Learned estimates of DFT results.

1. β-In0.5Ga1.5O3–β-Ga2O3 heterointerface, strained to β-Ga2O3 (001): an ML model of a dielectric-dependent hybrid with spin–orbit coupling (remark: this method failed a lab check) Ev(first layer) - Ev(second layer) 0.11 eV
2. AgNbO3/K0.5Ag0.5TaO3 on KTaO3(001): an ML model of a dielectric-dependent hybrid with spin–orbit coupling (remark: this method failed a lab check) Ev(first layer) - Ev(second layer) 0.60 eV
3. K0.5Ag0.5TaO3/PbTiO3 on KTaO3(001): an ML model of a dielectric-dependent hybrid with spin–orbit coupling (remark: this method failed a lab check) Ev(first layer) - Ev(second layer) -0.94 eV
4. BaTiO3–YInO3 heterointerface, strained to CaHfO3 (001): an ML model of a dielectric-dependent hybrid with spin–orbit coupling (remark: this method failed a lab check) Ev(first layer) - Ev(second layer) 0.18 eV
5. NaNbO3/Ca0.5Pb0.5ZrO3 on GdScO3(001): an ML model of a dielectric-dependent hybrid with spin–orbit coupling (remark: this method failed a lab check) Ev(first layer) - Ev(second layer) -1.07 eV
6. β-Al0.25In0.25Ga1.5O3–β-Al0.5Ga1.5O3 heterointerface, strained to β-Al0.75Ga1.25O3 (−201): an ML model of a dielectric-dependent hybrid with spin–orbit coupling (remark: this method failed a lab check) Ev(first layer) - Ev(second layer) 0.21 eV
7. YInO3–Sr0.5Ca0.5Zr0.75Ti0.25O3 heterointerface, strained to YScO3 (001): an ML model of a dielectric-dependent hybrid with spin–orbit coupling (remark: this method failed a lab check) Ev(first layer) - Ev(second layer) 0.60 eV
8. La0.5Bi0.5Al0.75Sc0.25O3–LaScO3 heterointerface, strained to La0.5Bi0.5In0.5Y0.5O3 (001): an ML model of a dielectric-dependent hybrid with spin–orbit coupling (remark: this method failed a lab check) Ev(first layer) - Ev(second layer) 0.28 eV
9. β-Al1.25In0.25Ga0.5O3–β-Al1.25Ga0.75O3 heterointerface, strained to β-Al0.75Ga1.25O3 (010): an ML model of a dielectric-dependent hybrid with spin–orbit coupling (remark: this method failed a lab check) Ev(first layer) - Ev(second layer) -0.07 eV
10. β-AlIn0.25Ga0.75O3–β-Al1.5In0.5O3 heterointerface, strained to β-Al0.5Ga1.5O3 (010): an ML model of a dielectric-dependent hybrid with spin–orbit coupling (remark: this method failed a lab check) Ev(first layer) - Ev(second layer) 0.16 eV
11. PbHfO3–KTa0.75Nb0.25O3 heterointerface, strained to LaInO3 (001): an ML model of a dielectric-dependent hybrid with spin–orbit coupling (remark: this method failed a lab check) Ev(first layer) - Ev(second layer) 0.64 eV
12. AgTa0.25Nb0.75O3/BaSnO3 on Ba0.5Pb0.5Sn0.5Ti0.5O3(001): an ML model of a dielectric-dependent hybrid with spin–orbit coupling (remark: this method failed a lab check) Ev(first layer) - Ev(second layer) 1.14 eV
13. β-Al0.25In0.25Ga1.5O3–β-Al1.5Ga0.5O3 heterointerface, strained to β-Al0.5In0.25Ga1.25O3 (010): an ML model of a dielectric-dependent hybrid with spin–orbit coupling (remark: this method failed a lab check) Ev(first layer) - Ev(second layer) 0.15 eV
14. PbTiO3–La0.5Bi0.5Al0.25Sc0.75O3 heterointerface, strained to SrTiO3 (001): an ML model of a dielectric-dependent hybrid with spin–orbit coupling (remark: this method failed a lab check) Ev(first layer) - Ev(second layer) 0.29 eV
15. CaSnO3–KTa0.75Nb0.25O3 heterointerface, strained to CaTiO3 (001): an ML model of a dielectric-dependent hybrid with spin–orbit coupling (remark: this method failed a lab check) Ev(first layer) - Ev(second layer) -0.56 eV
16. LaScO3–PbHf0.25Sn0.75O3 heterointerface, strained to Ba0.5Sr0.5Hf0.25Sn0.75O3 (001): an ML model of a dielectric-dependent hybrid with spin–orbit coupling (remark: this method failed a lab check) Ev(first layer) - Ev(second layer) -0.56 eV